These calculated values have been blurred a little, so none is exact

Compound & System & Method & Remark & Result \\
\hline
α-quartz SiO2 & first-neighbour pair formed by Hf on the Si sublattice and C on the O sublattice & approximate HSE06 & - & charge-neutral pair binding energy -0.26 eV \\
silicon & missing silicon atom paired with a Li_i interstitial & approximate HSE06 & the atom fills the vacancy; the host may rearrange around v_Si(-2) & binding energy of the pair in charge state -1 1.44 eV \\